Predictions of a model fitted to DFT for materials that may not exist (not calculations):

[ML-r2SCAN+SOC] RhCs3F6 [Fm-3m, #225]: SOC-induced conduction-band spin splitting = 0.0 meV
[ML-DFT (r2SCAN)] Ru5Hf6 [P3112, #151]: modulus of elasticity = 226 GPa
[ML-hybrid DFT (HSE06)] Rb6In2As3AuS12 [Cm, #8]: reflectance in the transparent region below the gap = 0.117
[ML-r2SCAN+rVV10 and r2SCAN] Sr2GeSe4 [Ama2]: max. energy harvesting FoM = 6.35 GPa
[ML-DFT (r2SCAN)] AuMg2S4 [Fd-3m, #227]: 400–700 nm absorption cross section per volume of a sphere in water in the small-particle limit = 10.8 μm²/μm³
[ML-r2SCAN+U] AlYS3 [C2/m, #12]: net magnetization = 0.000 μ_B/atom
[ML-r2SCAN+U shifted to the HSE06 gap] FeH2Se2O8 [P21/c]: constringence = 33.0
[ML-DFT (r2SCAN)] CrW6Th [P4/mmm, #123]: interband imaginary permittivity ε″ at 1.5 eV = 35.5
[ML-r2SCAN+SOC] SiAs2S4 [Pnma, #62]: r2SCAN band gap with spin-orbit coupling = 1.63 eV
[ML-r2SCAN+rVV10] MgLi2As2 [P31m, #157]: interband imaginary permittivity ε″ at 1.5 eV = 3.69
[ML-DFT (r2SCAN)] Ba5Sr2Al10Au4 [P4/m]: 700–1350 nm absorption cross section per volume of a sphere in water in the small-particle limit = 5.81 μm²/μm³
[ML-hybrid DFT (HSE06)] Si4Sn4Ge [P6222, #180]: predicted minimum vertical gap between the valence and conduction bands = 0.81 eV
[ML-DFT (r2SCAN)] CeMn2Al9Ni [P312]: elastic tensor component C12 = 42 GPa
[ML-DFT (r2SCAN)] TiMn2GaC2 [P63/mmc]: average sound velocity = 4.75 km s⁻¹
[ML-DFT (r2SCAN)] Zn6Pd6Mg [P6/mmm, #191]: real relative permittivity (n² − k²) at 633 nm = -9.4
[ML-DFT (r2SCAN)] Pt5CuRh4 [P4/mmm, #123]: interband imaginary permittivity ε″ at 2 eV = 25.0
[ML-r2SCAN+rVV10] SrRbBr6 [C2/c]: theoretical density = 3.84 g cm⁻³
[ML-r2SCAN+rVV10 with HSE06 band edges] Cu3TaTe4 [P-43m], Mg on Cu's site (remark: further charges may be stable): trap depth Ec − Et (+/0) = 0.49 eV
[ML-r2SCAN+rVV10] Zn2V2O7(021) deposited on RbNdO2(10-14): interfacial dipole = 2.17 eV
[ML-r2SCAN+U] CoSn2O5 [Cmcm], at 300 K: 100 × τ_4ph⁻¹/τ_total⁻¹ for heat-carrying modes = 11.3
[ML-DFT (r2SCAN)] Gd2Se3O9 [P2, #3]: reflectance in the transparent region below the gap = 0.088
[ML-r2SCAN and HSE06] VCuKO4 [Cmce, #64]: frequency of the strongest IR mode = 756 cm-1
[ML-hybrid DFT (HSE06)] Rb4IOF [I4mm, #107]: predicted minimum vertical gap between the valence and conduction bands = 2.17 eV
[ML-DFT (r2SCAN)] Mg10ScCu5Rh12 [Fm-3m]: reflectivity (550 nm) = 56.9 %
[ML-r2SCAN with HSE06 band edges] AlSiO3 [P-31m, #162], O monovacancy, under the most favorable growth conditions for the defect (remark: further charges may be stable): formation energy (charge +1, Fermi level at VBM) = 0.08 eV
[ML-DFT (r2SCAN)] PtRh3Mg2Si4 [P-3, #147]: width of the photon-energy range with hyperbolic dispersion = 0.000 eV
[ML-DFT (r2SCAN)] Pb5CrCa2 [I-42m, #121]: ρ × λ (worst axis) = 30.3 ×10⁻¹⁶ Ω m²
[ML-DFT (r2SCAN)] HfRuNiIn [P4/mmm, #123]: longitudinal acoustic velocity = 4.80 km s⁻¹
[ML-DFT (r2SCAN)] Bi2La4O4S5 [P1, #1]: longitudinal acoustic velocity = 4.08 km s⁻¹
[ML-r2SCAN+rVV10] TiNb2Te4 [Imm2]: ρ × λ (worst axis) = 146 ×10⁻¹⁶ Ω m²
[ML-DFT (r2SCAN)] TlZr2ScC2S2 [R-3m, #166]: electronic density of states at the Fermi level N(EF) = 0.141 per eV per atom
[ML-r2SCAN+rVV10] Sc3NSe3 [P21/c, #14]: predicted change in the smallest direct energy gap per unit volumetric strain = 2.38 eV